Machine-learning estimates, not calculations

## wurtzite aluminium nitride in P63mc, nearest-neighbor Sn_Al–Ag_Al pair
ML-estimated HSE06 results
remark: shallow levels aren't counted
transition level ε(+1/0) measured from the VBM: 0.73 eV

## HfO2 in Pca21, S on O's site next to Si on Hf's site
estimated HSE06 results
remark: shallow levels aren't counted
transition level ε(+2/0) measured from the VBM: 2.21 eV

## 4H-carborundum, nearest-neighbor Sb_Si–B_C pair
ML-HSE06 results
remark: shallow levels aren't counted
transition level ε(+1/0) measured from the VBM: 0.17 eV

## theta-Al2O3 in C2/m, Te on O's site next to Zr on Al's site
ML-estimated HSE06 results
remark: shallow levels aren't counted
transition level ε(+2/+1) measured from the VBM: 1.3 eV

## wurtzite gallium(III) nitride in P63mc, nearest-neighbor Cl_i–Ge_Ga pair
surrogate HSE06 results
remark: shallow levels aren't counted
transition level ε(+1/0) measured from the VBM: 2.05 eV